Estimates for ideal, clean interfaces

Crystal & Functional & Remark & Interfacial cleavage energy [J m-2] \\
\hline
film of Pt(111) on Y-ended YB$_{2}$(11$\bar{2}$1) & estimated r2SCAN+rVV10 & this method has passed no lab check, and failed one on pairs that react & 4.35 \\